Compound  Symmetry  Theory  Plasma frequency [eV]
HgIn4Te3  P63/mmc  ML-r²SCAN+rVV10  2.09
NbZn9Fe21Co28  Im-3m, #229  ML-DFT-r2SCAN  4.51
Pd2Cu5Ga  Immm  ML-DFT-r2SCAN  6.16
Y2Co2Ag  Immm  ML-DFT-r2SCAN  2.69
NaNi47Cu16  P4/nbm  ML-DFT-r2SCAN  4.67
HfIn2Rh2PdAl3  Amm2, #38  ML-DFT-r2SCAN  3.66
SrZrZnFeCo  R-3m, #166  ML-DFT-r2SCAN  2.54
Ta5Nb7Ga2Mo  Cmmm, #65  ML-DFT-r2SCAN  4.25